Machine-learning estimates, not calculations

When the N–Li complex (N_i–Li_Al) in sapphire (Al2O3) is calculated with estimated HSE06, the association energy for (Li_Al–N_i)^{••} formed from Li_Al^{×} + N_i^{••} (> 0 is attractive) is 2.34 eV.